Estimates for ideal, clean interfaces

Formula  Theory  Remark  Interface separation energy [J m⁻²]
Cmcm ZrGe2(021) on P63/mmc C(0001)  ML-predicted r²SCAN+rVV10  -  0.4
ErMg(100)/Mg2Ge(110) junction  ML-predicted r²SCAN+rVV10  this method failed a lab check: work of separation  1.9